Properties predicted by machine learning (not first-principles results).

Formula  Functional  Remark  Young's modulus [GPa]
amorphous phosphorus zirconium oxide (Zr/(P+Zr) = 0.27)  ML-r2SCAN+rVV10  a learned potential made the glass  62
a-SiYCaON (29.9 at.% Si, 8.5 at.% Y, 2 at.% Ca, 29.8 at.% O and 29.8 at.% N)  ML-r2SCAN+rVV10  a learned potential made the glass  138
Ga-Co-Zr metallic glass (13 at.% Co and 13 at.% Zr, balance Ga)  ML-r2SCAN  a learned potential made the glass; the modulus is about 15% above a fully relaxed glass's  95
amorphous silicon aluminum magnesium oxide (Al/(Si+Al+Mg) = 0.31, Mg/(Si+Al+Mg) = 0.16)  ML-r2SCAN+rVV10  a learned potential made the glass  89
amorphous niobium boron calcium oxide (Nb0.85B0.1Ca0.05O2.325)  ML-r2SCAN+rVV10  a learned potential made the glass  63
amorphous La51Zr42Nb7 oxide  ML-r2SCAN+rVV10  a learned potential made the glass  99
amorphous hafnium aluminum titanium oxide (Al/(Hf+Al+Ti) = 0.23, Ti/(Hf+Al+Ti) = 0.22)  ML-r2SCAN+rVV10  a learned potential made the glass  147
a-SiZrBiON (19.9 at.% Si, 10.7 at.% Zr, 6.3 at.% Bi, 48 at.% O and 15.1 at.% N)  ML-r2SCAN+rVV10  a learned potential made the glass  99